# Surrogate-model predictions for possibly hypothetical materials (not simulated directly)

Q: What does ML-DFT (r2SCAN) give for Mn2Fe2CoB2 (Ama2)?
A: The room-temperature resistivity is 47 micro-ohm cm.

Q: What does ML-DFT (r2SCAN) give for Mg2AlSiPdRu2 (P-62m)?
A: The room-temperature resistivity is 20 micro-ohm cm.

Task: estimate the ML-DFT (PBEsol) result for YScAsS (Pm, no. 6).
Answer: room-temperature resistivity 20 micro-ohm cm

Task: estimate the ML-DFT (PBEsol) result for BeCo2P2 (I4/mmm, no. 139).
Answer: room-temperature resistivity 19 micro-ohm cm

Task: estimate the ML-PBEsol+SOC result for Sr5BiAs3O4 (P-6m2, no. 187).
Answer: room-temperature resistivity 47 micro-ohm cm

Task: estimate the ML-DFT (PBEsol) result for Y8Mg48N9O3 (R-3m, no. 166).
Answer: room-temperature resistivity 21 micro-ohm cm

Q: What does ML-DFT (r2SCAN) give for Pu3O4Te (P4/mmm)?
A: The room-temperature resistivity is 88 micro-ohm cm.

Task: estimate the ML-DFT (r2SCAN) result for Hf3Ni2Ge3 (Cmcm).
Answer: room-temperature resistivity 45 micro-ohm cm

Q: What does ML-DFT (r2SCAN) give for MgIrCuAl (F-43m, no. 216)?
A: The room-temperature resistivity is 8 micro-ohm cm.

Q: What does ML-PBEsol+SOC give for ThFeIr2 (P4/mmm, no. 123)?
A: The room-temperature resistivity is 26 micro-ohm cm.

Q: What does ML-DFT (PBEsol) give for YHf3N3 (R-3m, no. 166)?
A: The room-temperature resistivity is 40 micro-ohm cm.

Q: What does ML-DFT (r2SCAN) give for LuPtGe (Pnma, no. 62)?
A: The room-temperature resistivity is 31 micro-ohm cm.

Q: What does ML-DFT (r2SCAN) give for NdAl15Ge2Pd11 (P4/mmm, no. 123)?
A: The room-temperature resistivity is 15 micro-ohm cm.

Task: estimate the ML-PBEsol+SOC result for Y8Si3Sn3IrPd6 (R3m, no. 160).
Answer: room-temperature resistivity 85 micro-ohm cm

Q: What does ML-DFT (PBEsol) give for CrMnIrSi (F-43m)?
A: The room-temperature resistivity is 57 micro-ohm cm.

Q: What does ML-DFT (r2SCAN) give for Ta4ReC4 (I4/m)?
A: The room-temperature resistivity is 42 micro-ohm cm.

Task: estimate the ML-DFT (r2SCAN) result for Sr3La3Y2Fe16 (P63/mmc).
Answer: room-temperature resistivity 94 micro-ohm cm

Task: estimate the ML-DFT (r2SCAN) result for CaPdGe2 (Cmcm, no. 63).
Answer: room-temperature resistivity 25 micro-ohm cm

Task: estimate the ML-DFT (r2SCAN) result for Y4As3Se (Cmmm, no. 65).
Answer: room-temperature resistivity 18 micro-ohm cm

Q: What does ML-DFT (PBEsol) give for Ru6Ag5Zn2Al2Sb3 (R-3m, no. 166)?
A: The room-temperature resistivity is 22 micro-ohm cm.

Task: estimate the ML-DFT (r2SCAN) result for ScNi2In2 (I4/mmm, no. 139).
Answer: room-temperature resistivity 17 micro-ohm cm

Task: estimate the ML-DFT (PBEsol) result for EuAl4V2Pd6 (I4/mmm, no. 139).
Answer: room-temperature resistivity 43 micro-ohm cm

Q: What does ML-DFT (PBEsol) give for Ir3Pd28Rh (P4/mmm, no. 123)?
A: The room-temperature resistivity is 21 micro-ohm cm.

Q: What does ML-DFT (r2SCAN) give for PaFe2Co3Pt12 (Cmmm, no. 65)?
A: The room-temperature resistivity is 20 micro-ohm cm.